Rough figures, taken from calculations and perturbed at random.

In approximate hybrid DFT (HSE06), the metastable (2−/3−) defect level below the bottom of the conduction band associated with Ta on Hf's site next to Y on Hf's site in HfO2 (Pca21) (remark: some electrons of Ta_Hf–Y_Hf(-3) may be the host's own) is about 0.7 eV.
Estimated hole barrier from CuBSe$_2$ into FeP$_2$ for I-42d CuBSe2(103) on Pnnm FeP2(010) (approximate r2SCAN+rVV10 with HSE06 band edges): about 0.43 eV.
In this work, the electron barrier from 4H-SiC into Y$_{0.8}$Ti$_{0.2}$O$_{1.6}$ for amorphous Y0.8Ti0.2O1.6 on 4H-SiC (remark: a learned potential made the glass; this method failed a lab check: barrier for electrons) at the approximate r2SCAN with hybrid band edges level is 0.20 eV.
What does approximate hybrid DFT (HSE06) give for the metastable (4+/3+) defect level below the bottom of the conduction band of N on O's site next to P on Si's site in HfSiO4 (I41/amd)? 6.63 eV.
